Estimates for ideal, clean interfaces

Pnma Ir2Si (100)/P-43m copper vanadium selenide (100) interface
functional: surrogate r2SCAN+rVV10
remark: this method failed a lab check: work of separation
ideal work of separation: 2.01 J m⁻²

cadmium (0001) on a lanthanum scandate (010) substrate
functional: surrogate r2SCAN+rVV10
remark: this method failed a lab check: a work of adhesion's change between two substrates
ideal work of separation: 1.11 J m⁻²

P4/mmm MnIr (110)/P63/mmc dysprosium (0001) interface
functional: surrogate r2SCAN+rVV10
ideal work of separation: 3.78 J m⁻²

Fd-3m PrPt2(110) on Fm-3m NaI(110)
functional: surrogate r2SCAN+rVV10
remark: this method failed a lab check: work of separation
ideal work of separation: 0.74 J m⁻²

P-3m1 Ta2C(0001) on P63/mmc Os(0001)
functional: surrogate r2SCAN+rVV10
ideal work of separation: 6.34 J m⁻²

P63/mmc cobalt (10-10)/P-1 HZO (001) [baddeleyite (001)] interface
functional: surrogate r2SCAN+rVV10
remark: this method failed a lab check: work of separation
ideal work of separation: 1.56 J m⁻²

I-4 zinc indium selenide (100)/Cmc21 HfGeTe4 (010) interface
functional: surrogate r2SCAN+rVV10
ideal work of separation: 0.17 J m⁻²

Fm-3m gold (110)/Pm-3m ScPt3 (110) interface
functional: surrogate r2SCAN+rVV10
ideal work of separation: 3.77 J m⁻²

Fm-3m LaMg3(100) on P2/c MgWO4(110)
functional: surrogate r2SCAN+rVV10
remark: this method failed a lab check: work of separation
ideal work of separation: 1.55 J m⁻²

Pnma Cr3C (010)/P42/mnm dititanium nitride (111) interface
functional: surrogate r2SCAN+rVV10
ideal work of separation: 4.94 J m⁻²

Pnma dinickel germanide (001)/I4/mcm tribarium silicate (112) interface
functional: surrogate r2SCAN+rVV10
remark: this method failed a lab check: work of separation
ideal work of separation: 0.73 J m⁻²

C2/m niobium diarsenide (001)/P63/mmc molybdenum diselenide (0001) interface
functional: surrogate r2SCAN+rVV10
remark: this method failed a lab check: work of separation
ideal work of separation: 0.93 J m⁻²

Fm-3m iridium (100)/Pnnm copper diselenide (010) interface
functional: surrogate r2SCAN+rVV10
ideal work of separation: 2.76 J m⁻²

Pm-3m YPt3 (100)/P-3m1 SrZn2As2 (10-11) interface
functional: surrogate r2SCAN+rVV10
remark: this method failed a lab check: work of separation
ideal work of separation: 1.97 J m⁻²

I4/mmm Gd2BiO2 (101)/P6/mmm BaAg5 (10-10) interface
functional: surrogate r2SCAN+rVV10
ideal work of separation: 1.31 J m⁻²

Fm-3m iridium (110)/Cmc21 Ag2GeS3 (100) interface
functional: surrogate r2SCAN+rVV10
remark: this method failed a lab check: work of separation
ideal work of separation: 2.16 J m⁻²

Ca(001) on W2C(101) (ζ-Fe2N structure)
functional: surrogate r2SCAN+rVV10
remark: this method has passed no lab check, and failed one on pairs that react
ideal work of separation: 2.34 J m⁻²

R-3 ZnSnF6(01-12) on Pmc21 AlGaN2(100) [wurtzite (11-20)]
functional: surrogate r2SCAN+rVV10
ideal work of separation: 2.48 J m⁻²

R-3m lithium cobalt oxide (0001)/Pmc21 InGaN2 (010) [wurtzite (10-10)] interface
functional: surrogate r2SCAN+rVV10
ideal work of separation: 1.46 J m⁻²

P-6m2 MoP(10-11) on Cmcm TaB(001)
functional: surrogate r2SCAN+rVV10
ideal work of separation: 5.88 J m⁻²

P63/mmc ruthenium (10-10)/I4/mmm strontium orthotitanate (001) interface
functional: surrogate r2SCAN+rVV10
remark: this method failed a lab check: work of separation
ideal work of separation: 1.34 J m⁻²

P4/nmm TaMoN(001) on Fm-3m Ir(100)
functional: surrogate r2SCAN+rVV10
ideal work of separation: 3.34 J m⁻²

I4/mcm Co2B(110) on I4/mmm La2BiO2(103)
functional: surrogate r2SCAN+rVV10
ideal work of separation: 2.39 J m⁻²

I4/m Nb4N5(001) on I4/mmm Sr4As2O(001)
functional: surrogate r2SCAN+rVV10
remark: this method failed a lab check: work of separation
ideal work of separation: 1.49 J m⁻²